- CaPdCr2O8 [P-3]: ML-r2SCAN shifted to the HSE06 gap birefringence Δn at long wavelengths 0.078